Estimates, from a fitted model

For each compound: ML-estimated melting point [K]; ML-estimated hardness [GPa]; ML-estimated thermal conductivity [W/mK]
KRe3Se4Br2, 980, 1.6, 1.23
PdPt8, 1900, 0.74, 62
Cs3PrBr6, 1000, 0.45, 0.462
SnBi, 520, 0.59, 22.8
CrAg(AsS3)2 (space group P2/c), 920, 1.5, 1.16
Gd3Ta, 1600, 1.3, 7.9
TcHO4, 490, 2.1, 2.77
Mg2InPN4, 1900, 11, 10.2
Be2AuBr7, 490, 1.1, 1.03
Mn3Au, 1500, 3.4, 17.2
Ti6Al5, 1700, 5.2, 23.8
C3GaH9, 290, 1.3, 2.65
CrCu(FO3)2, 460, 2.3, 2.18
O4Fe5, 1500, 5.6, 4.26
MnZnSiO4, 1600, 6.3, 2.88
Si0.19Au0.81, 980, 2.5, 36.0
CoBr3, 500, 1.3, 1.28
TlBr3, 430, 0.39, 0.433
Na3N2 (space group C2/c), 780, 2.1, 3.87
Ca0.3Sr0.7F2, 1600, 1.7, 3.68
Cs3ZnH5, 640, 1.5, 1.28
Ge2Se, 880, 2.0, 4.52
LiCPSe (space group R3m), 610, 2.3, 3.85